ML estimates for known or invented materials (not first-principles results).

- Pb2Bi2S5 [P-3m1], (11-20) facet, from the bulk band edges: ML-hybrid DFT (HSE06) ionisation energy 5.18 eV
- CaUMo4O16 [P1], (1-10) facet, from the bulk band edges: ML-hybrid DFT (HSE06) ionisation energy 9.30 eV
- CsLa2LiS4 [Cmcm], (130) facet, from the bulk band edges: ML-r²SCAN+rVV10 ionisation energy 4.98 eV
- P21/c clinopyroxene LiScSi2O6, (100) facet, from the bulk band edges: ML-DFT (r2SCAN) ionisation energy 7.91 eV
- SrSn2O3 [Pnma], (011) facet, from the bulk band edges: ML-DFT (r2SCAN) ionisation energy 4.53 eV
- Ag2CdGeTe2Se2 [P-1], (-111) surface, from the bulk band edges: ML-hybrid DFT (HSE06) ionisation energy 5.69 eV
- GdMgTa2O6 [P21/c], (10-2) facet, from the bulk band edges: ML-hybrid DFT (HSE06) ionisation energy 3.52 eV
- PbTcBr6 [C2/m], (111) facet, from the bulk band edges: ML-r²SCAN+rVV10 ionisation energy 6.63 eV